Neural-network predictions for known or invented materials (not calculations).

| formula | space group | system | method | remark | result |
|---|---|---|---|---|---|
| interface of In0.5Ga0.5As0.5Sb0.5 with InxAl1−xSb (x = 0.5625) (substrate: InAs0.5Sb0.5(001)) | - | - | ML-HSE06+SOC | this method failed a lab check | band offset VBM(In0.5Ga0.5As0.5Sb0.5) − VBM(In0.5625Al0.4375Sb) 0.1 eV |
| Ti | #194 | dilute limit of Pd doping | ML-r2SCAN | - | impurity solution energy relative to its pure element -0.7 eV |
| crystalline Co3TcC4/a-HfO2, with 2 interfacial O atoms per nm² | - | - | ML-r2SCAN | a learned potential made the glass; this method failed a lab check | effective work function 4.4 eV |
| Bi2Te2Se | #166 | H interstitial (H_i) | an ML model of the study of a defect (r²SCAN+rVV10, against HSE06's band edges) | further charges may be stable | E_form (mid-gap Fermi level, growth conditions favoring the defect) 1.5 eV |